These calculated values have been blurred a little, so none is exact.

With exchange and correlation described by approximate r²SCAN, the binding energy of the complex (positive = bound) for (v_Al–v_N)^{2-} from v_Al^{3-} + v_N^{1+} for a missing Al atom neighboring a missing N atom in wurtzite AlN (P63mc, hexagonal) (remark: v_Al can rearrange into a lower defect) is about 3.6 eV.
In the case of the Ge-site As impurity in the amorphous overlayer of Ti0.50(Si,Ge)0.50/Si0.5Ge0.5 contact sample #16 (site #1, neighbors Ti ×3, Ge ×1, Si ×1), the impurity segregation energy from the bulk from approximate r2SCAN (VASP, relaxed) is -1.5 eV.
Note that the approximate HSE migration barrier in all three dimensions for In migration by the interstitial mechanism in Ge (Fd-3m, diamond-cubic, charge +1) is 1.47 eV.
In the case of a Si-for-Al substitution neighboring a missing N atom in w-AlN (remark: Si_Al–v_N(+4) may not be converged), the metastable charge-state transition level (3+/4+) referenced to the VBM from approximate HSE is 1.1 eV.
For an Al-for-Si substitution neighboring antisite Si on the N sublattice in β-Si3N4, the binding energy of the complex (positive = bound) for (Al_Si–Si_N)^{0} from Al_Si^{1-} + Si_N^{1+} expected from approximate PBE0 is about 0.03 eV.
We report the approximate HSE binding energy of the complex (positive = bound) for neutral pair from neutral constituents for a Ge-for-Y substitution neighboring a N-for-O substitution in cubic Y2O3 as 3.13 eV.
Approximate r²SCAN | Be migration by the interstitial mechanism in InGaZnO4 (P2/m, ordered crystalline, charge +2) | migration energy (E_m) parallel to [0 1 0] | about 1.62 eV
Entry for Sb in place of Ge or Si at the interface of Si0.5Ge0.5 on Si(111) (1.95×10¹⁴ per cm²) (remark: the alloy is an ordered stand-in): approximate r²SCAN partition energy ΔE_part (Si0.5Ge0.5 − Si) = 0.06 eV.
Our approximate r2SCAN (Ansatz, on a learned potential's structure, mesh ang: 36) estimate of the segregation energy per point defect for the Rh Σ27(115) GB with B segregated to interstitial position 1 is -1.4 eV.
For a system consisting of a Cl-for-O substitution neighboring a Zr-for-Al substitution in alpha-Al2O3, the approximate r²SCAN charge-state transition level (0/1+) referenced to the VBM is about 5.59 eV.
The binding energy of the complex (positive = bound) for neutral pair from neutral constituents that approximate HSE assigns to a C-for-O substitution neighboring a missing O atom in ferroelectric orthorhombic HfO2 is 3.28 eV.
Note that the approximate HSE06+SOC conduction band lineup (In0.375Ga0.625As0.3125P0.6875 measured from GaAs0.8125Sb0.1875) for the GaAsSb (Sb content 18.75%)/In0.375Ga0.625As0.3125P0.6875 heterojunction on GaAs(001) is about -0.16 eV.
According to approximate HSE, the charge-state transition level (2−/1−) referenced to the VBM for an O-for-N substitution neighboring a Ti-for-Al substitution in wurtzite AlN (remark: at or just beyond a band edge in HSE06) equals about 5.78 eV.
